lanthanum scandate/silver antimonate heterojunction, (001) orientation, at the in-plane lattice constant of GdScO<sub>3</sub> / an ML model of a dielectric-dependent hybrid + SOC (remark: this method failed a lab check) / valence band step from AgSbO<sub>3</sub> to LaScO<sub>3</sub>: -0.6 eV
silver germanide Ag<sub>3</sub>Ge<sub>2</sub> (P-3m1) / ML-DFT (r2SCAN) / E<sub>f</sub>: 0.2 eV atom⁻¹